Surrogate-model predictions

Calculations on Nb$_{3}$B$_{4}$(001)/CoSn$_{2}$(100) with ML-predicted r²SCAN+rVV10 yield an ideal work of separation of 2.93 J m⁻². Calculations on HoHg(110)/K$_{2}$PdCl$_{4}$(001) with ML-predicted r²SCAN+rVV10 (remark: this method failed a lab check: work of separation) yield an ideal work of separation of 1.59 J m⁻². With ML-predicted r²SCAN+rVV10, we obtain for PtSn$_{2}$(111)/Sb$_{2}$Te$_{2}$Se(0001) (remark: this method failed a lab check: work of separation) an ideal work of separation of 0.37 J m⁻². Calculations on Ti$_{8}$C$_{5}$(01$\bar{1}$2)/LuMg(100) with ML-predicted r²SCAN+rVV10 yield an ideal work of separation of 2.25 J m⁻². Calculations on K(110) on TeO2(101) (paratellurite structure) with ML-predicted r²SCAN+rVV10 (remark: this method failed a lab check: a work of adhesion's change between two substrates) yield an ideal work of separation of 1.05 J m⁻². Calculations on C40-type TaSi$_{2}$(11$\bar{2}$1) with a W(110) overlayer with ML-predicted r²SCAN+rVV10 (remark: this method has passed no lab check, and failed one on pairs that react) yield an ideal work of separation of 4.58 J m⁻². With ML-predicted r²SCAN+rVV10, we obtain for CaNb$_{2}$O$_{4}$(100)/ZnIn$_{2}$Se$_{4}$(100) an ideal work of separation of 1.28 J m⁻². With ML-predicted r²SCAN+rVV10, we obtain for Re(10$\bar{1}$0)/ZrPtGe(001) an ideal work of separation of 3.77 J m⁻². With ML-predicted r²SCAN+rVV10, we obtain for cubic perovskite-type KMgF$_{3}$(110) with a Cr(110) overlayer (remark: this method failed a lab check: a work of adhesion's change between two substrates) an ideal work of separation of 0.83 J m⁻². With ML-predicted r²SCAN+rVV10, we obtain for MgB$_{2}$(10$\bar{1}$0)/Sb$_{2}$Te$_{2}$Se(0001) (remark: this method failed a lab check: work of separation) an ideal work of separation of 0.88 J m⁻². Calculations on Sc$_{3}$InN(110)/LaPb$_{3}$(110) with ML-predicted r²SCAN+rVV10 yield an ideal work of separation of 1.69 J m⁻². Calculations on NiSb$_{2}$(101)/Ta$_{2}$N(0001) with ML-predicted r²SCAN+rVV10 yield an ideal work of separation of 3.16 J m⁻². Calculations on Cr$_{3}$Si(111)/WS$_{2}$(0001) with ML-predicted r²SCAN+rVV10 (remark: this method failed a lab check: work of separation) yield an ideal work of separation of 1.5 J m⁻². With ML-predicted r²SCAN+rVV10, we obtain for orthorhombic perovskite-type LaInO$_{3}$(010) with a La(111) overlayer (remark: this method failed a lab check: a work of adhesion's change between two substrates) an ideal work of separation of 3.94 J m⁻². Calculations on Y$_{2}$C(0001)/tetragonal ZrO$_{2}$(100) with ML-predicted r²SCAN+rVV10 (remark: this method failed a lab check: work of separation) yield an ideal work of separation of 1.62 J m⁻². With ML-predicted r²SCAN+rVV10, we obtain for In(001)/FeAl$_{6}$(100) an ideal work of separation of 1.31 J m⁻². With ML-predicted r²SCAN+rVV10, we obtain for Pa-3 CuS2(110) on F-43m CdTe(110) (remark: this method failed a lab check: work of separation) an ideal work of separation of 0.34 J m⁻². With ML-predicted r²SCAN+rVV10, we obtain for LaH$_{2}$(110)/Nb$_{3}$S$_{4}$(10$\bar{1}$0) an ideal work of separation of 1.6 J m⁻². Calculations on Ru(0001) on W-ended WC(0001) (tungsten carbide structure) with ML-predicted r²SCAN+rVV10 (remark: this method has passed no lab check, and failed one on pairs that react) yield an ideal work of separation of 6.07 J m⁻². With ML-predicted r²SCAN+rVV10, we obtain for Os(10$\bar{1}$0)/Ge(100) (remark: this method failed a lab check: work of separation) an ideal work of separation of 3.44 J m⁻². With ML-predicted r²SCAN+rVV10, we obtain for Mg(10$\bar{1}$0)/NaHF$_{2}$(01$\bar{1}$2) (remark: this method failed a lab check: work of separation) an ideal work of separation of 0.44 J m⁻². Calculations on Sn(100) on LiYF4(112) (scheelite structure) with ML-predicted r²SCAN+rVV10 (remark: this method failed a lab check: a work of adhesion's change between two substrates) yield an ideal work of separation of 0.28 J m⁻². With ML-predicted r²SCAN+rVV10, we obtain for Zr$_{5}$Te$_{6}$(10$\bar{1}$1)/BaMgF$_{4}$(010) (remark: this method failed a lab check: work of separation) an ideal work of separation of 0.36 J m⁻². With ML-predicted r²SCAN+rVV10, we obtain for Im-3m Na(111) on Fd-3m HfMo2(111) an ideal work of separation of 1.62 J m⁻².